Surrogate-model predictions

compound & functional & remark & work of separation [J m-2] \\
\hline
I4/mmm SrGa4(103) on Pmc21 InGaN2(010) [wurtzite (10-10)] & ML-r2SCAN+rVV10 & this method failed a lab check: work of separation & 1.7 \\